Mn2BrCl3 in C2/m | ML-r²SCAN+U shifted to the HSE06 gap | constringence 36